Within ML-r2SCAN+rVV10 with HSE06 band edges, Pna21 MgGeN2(100) on Pbca HfO2(001) is found to have a valence band step from HfO2 to MgGeN2 of 1.5 eV.
Within ML-r2SCAN+rVV10, a (001)-oriented surface of monoclinic CsV3O2N4 (Cc, No. 9) is found to have an E_vac − E_VBM of 3.5 eV.
Within ML-HSE06 hybrid DFT, the platinum self-interstitial (Pt_i) in trigonal Na2Pt(ClO3)6 (P3, No. 143) (remark: further charges may be stable) is found to have an ε(+/0) − E_v of 2.6 eV.
Within ML-HSE06 hybrid DFT, a (10-11)-oriented surface of hexagonal Rb3P (P6_3/mmc, No. 194) (from the bulk band edges) is found to have an E_vac − E_VBM of 2.0 eV.
Within an ML model of the study of a defect (r2SCAN+rVV10, against HSE06's band edges), a fluorine interstitial (F_i) in monoclinic Ag2CdGeTe3Se (Cm, No. 8) (remark: further charges may be stable) is found to have a ΔH_f of the defect at E_F = E_VBM + E_g/2 in its most favorable growth limit of 0.9 eV.
Sc3Co (P63/mcm) was studied in ML-r2SCAN meta-GGA, where its E_form equals -0.1 eV per atom.
Ga3Ag3PdI4 (R-3c) was studied in ML-r2SCAN+rVV10, where its predicted E_gap equals 0.9 eV.
monoclinic Ba2NiSeO6 (P2_1/c, No. 14) was studied in ML-r2SCAN+U and HSE06, where its static k value equals 16.